Neural-network predictions for materials that may not exist

According to ML-HSE06, Mg7O12Zn5 (Cc, #9) has an estimated band gap of 3.8 eV. At the ML-r2SCAN level, Ti3Zr on a HfO2 substrate, with 2 interfacial O atoms per nm² (remark: a learned potential made the glass; this method failed a lab check) shows an effective work function of 3.6 eV. According to ML-HSE06 + spin-orbit coupling, the interface of Hg0.3125Zn0.6875S0.3125Se0.6875 with Ge, pseudomorphic on GaAs(001) (remark: this method failed a lab check) has an electron barrier from the first layer into the second of 0.4 eV. At the ML-r2SCAN level, Ca4Mg3TiZn6O15 (P-1) shows a mean linear thermal expansion at 300 K of 10 ppm/K. According to ML-r2SCAN, In3Te4 (P-1) has an energy of formation of -0.4 eV/atom. According to ML-r2SCAN, NaO6Ta2Tl (P-43n, #218) has a hole mass of 1.2 m_e. At the ML-r²SCAN+U+rVV10 level, GaO6SbTi (P42nm, #102) shows an energy of formation of -2.4 eV/atom. At the ML-r2SCAN level, sodalite-type Be3ClLi4O12P3(110) surface shows a surface energy of 0.9 J/m2. According to ML-HSE06, Se4Tl2Zn3(101) surface (P-4m2, #115) (from the bulk band edges) has an ionization energy of 5.1 eV. According to ML-RPBE, CaMg4Y5(110) surface (P4/mmm, #123) has an adsorption energy of H by RPBE of -0.9 eV. At the ML-r2SCAN level, Cu16K7Sr (P-31m, #162) shows a plasma energy in r2SCAN of 3.5 eV. At the ML-r2SCAN level, Cu2Se2Tl(101) surface (I4/mmm, #139) shows an adsorption energy of H by r2SCAN of 0.2 eV. According to ML-HSE06, FeS3Se6VY6 (I-4, #82) has an estimated band gap of 1.4 eV. According to ML-r²SCAN+rVV10, LiPSr(001) surface (P4/nmm, #129) has a surface energy of 0.6 J/m2. At the ML-r²SCAN with HSE06 band edges level, a Nb3Ga contact on BeTe(110) (remark: this method failed a lab check) shows an electron barrier of 1.6 eV. At the ML-HSE06 + spin-orbit coupling level, the interface of InxGa1−xAs (x = 0.5625) with Al0.3125Ga0.6875As0.9375Sb0.0625, pseudomorphic on InP(001) (remark: this method failed a lab check) shows an electron barrier from the first layer into the second of 0.5 eV. According to ML-r2SCAN, AlGe3O9Sc (P-3m1, #164) has a hole mass of 2.6 m_e. At the ML-r2SCAN level, LaBiO3 (C2/c) shows an electronic permittivity of 4.2. At the ML model of a learned potential level, non-crystalline SiMgSrOx (Si:Mg:Sr = 50:40:10) shows a density of 2.8 g/cm³. At the ML-r2SCAN level, CNb2Ti6 (P6/mmm, #191) shows an energy of formation of -0.2 eV/atom. At the ML-r²SCAN+rVV10 level, Ag2Mg3Sn (Imma, #74) shows a shear modulus of 20 GPa. At the ML-r²SCAN+rVV10 with HSE06 band edges level, Ta2Se(001) on RbHgF3(100) (remark: this method failed a lab check) shows an electron barrier of 0.2 eV. According to ML-HSE06, substitutional chlorine on the oxygen site (Cl_O) in beryllium orthosilicate (Pmn21, #31) (remark: further charges may be stable) has a transition level above valence band (+1/0) of 6.3 eV. According to ML-r²SCAN+rVV10 with HSE06 band edges, MoP(0001) on TiO2(100) (P42/mnm) (remark: this method failed a lab check) has an electron barrier of 0.6 eV.